Note: every value here is a machine-learned estimate of the named method's result; none was calculated or measured. Some random noise has been added.

The value we adopt for the ML-estimated DFT-r2SCAN segregation energy of the H_i defect at the junction of Be (hcp) and Si(110) (remark: an idealized interface) is -0.8 eV.
In the ML-estimated DFT-r2SCAN description of Nb(110) bonded to HfSi(210) with zirconium at a dose of 1.4e15 cm^-2 in between (remark: not checked against measurements), the work of separation after relaxation is 2.94 J m⁻².
System: the complex formed by the Co interstitial and the W interstitial (Co(i)–W(i)) in corundum (alumina); functional: ML-estimated DFT-HSE06; E_bind (neutral defects, isolated defects minus complex): 1.35 eV.
If you need the E_bind (neutral defects, isolated defects minus complex) for Na on Ge's site next to Pd on Ge's site in diamond-cubic Ge (Fd-3m), ML-estimated DFT-HSE06 gives about 2.0 eV.
Entry for an interstitial aluminum atom at the interface between PtGe2 (CaCl2 type) and Si(001) (remark: an idealized interface): ML-estimated DFT-r2SCAN bulk-to-interface segregation energy = -2.91 eV.
In the ML-estimated DFT-r2SCAN description of selenium on the Si sublattice at the buried interface of ZrSi-covered Si(110) (remark: an idealized interface), the dopant segregation energy is -2.1 eV.
[ML-estimated DFT-HSE06] The interstitial detachment energy (cost of moving the added interstitial far from the cluster, all species neutral) for interstitial aluminum bound to the dopant-decorated vacancy Zn3V in Si is 2.8 eV.
For a pair made of Ta incorporated on the In sublattice and Na at an interstitial site in indium monophosphide, the ML-estimated DFT-HSE06 binding energy for neutral pair from neutral constituents (positive if bound) is 0.0 eV.
Method: ML-estimated DFT-HSE06; property: pairing energy (neutral defects, positive = bound); structure: the F-Na pair (F_{C}–Na_{C}) in C (Fd-3m); value: 6.9 eV.
In the ML-estimated DFT-r2SCAN description of Ru(0001)/PbO(001) with 5.3e14 chlorine atoms per square centimetre between film and substrate (remark: not checked against measurements), the interfacial work of separation is 0.21 J m⁻².
